formula  space group  functional  electrical resistivity times electron mean free path (ρ·λ) for transport along the best axis [×10⁻¹⁶ Ω m²]
Ag₅Zn₇  C2/m, #12  ML-DFT-r2SCAN  9.9
Sr₃Pt₇Sb₄  C2/m, #12  ML-DFT-r2SCAN  16.4
CoNiGa₃  P-1, #2  ML-DFT-r2SCAN  17.8
SrFeMgGa₂  C222₁, #20  ML-DFT-r2SCAN  43.6
MnFeRuSn  Pmm2, #25  ML-DFT-r2SCAN  15.8
Y₂IrSn₆  Cmmm, #65  ML-DFT-r2SCAN  13.1
Mn₆Ti  R-3m, #166  ML-DFT-r2SCAN  13.3
GdCa6Pd5  Cmmm  ML-DFT-r2SCAN  24.4
Sr₄Si₇Ge₈C  P4mm, #99  ML-DFT-r2SCAN  15.8
SrLaFeTiSiN3  P4/nmm  ML-DFT-r2SCAN  31.4
Y₂SbP  R-3m, #166  ML-r2SCAN+rVV10  55.5
MnRh₂Al₂  P-3m1, #164  ML-DFT-r2SCAN  12.6
ScNi2Zn2  I4/mmm  ML-DFT-r2SCAN  9.5
Ba₂AlLa  P2₁/m, #11  ML-DFT-r2SCAN  48.8
BaSrPd₂  Pmc2₁, #26  ML-DFT-r2SCAN  98
Ta₉Mo₆W₈Au₄  Pmm2, #25  ML-DFT-r2SCAN  13.1
Ba₃Cr₅B₁₂Pt  P1, #1  ML-DFT-r2SCAN  32.9
LaCu₂Bi₂  I4/mmm, #139  ML-DFT-r2SCAN  14.4
La₈Zn₅Pd  I-4, #82  ML-DFT-r2SCAN  33.1
Sb₄C₃Te  P6₃/mmc, #194  ML-DFT-r2SCAN  47.2
MgFeHg₄  Pmma, #51  ML-DFT-r2SCAN  17.2
SrCaZn₂Ni  P3m1, #156  ML-r2SCAN+rVV10  14.9
TiTeSe  P3m1, #156  ML-r2SCAN+rVV10  34.0
Y₄BiAs₃  Pmmm, #47  ML-r2SCAN+rVV10  81
Sr₆TaFe₂IrRh  P2/m, #10  ML-r2SCAN+rVV10  34.6
Pa₄Nb₂Sn₃C₃  C2/c, #15  ML-DFT-r2SCAN  17.2
Ba₃SrIr₂O₉  P6₃/mmc, #194  ML-DFT-r2SCAN  94
TaNi₇Rh₇W  P-1, #2  ML-DFT-r2SCAN  11.3
MoP  P-6m2  ML-DFT-r2SCAN  10.3
Y3PtRh3Ge2  P-62m  ML-DFT-r2SCAN  8.9
Co₅Ga₃  I-4m2, #119  ML-DFT-r2SCAN  11.1
NaCr₅Te₈  C2/m, #12  ML-r2SCAN+rVV10  71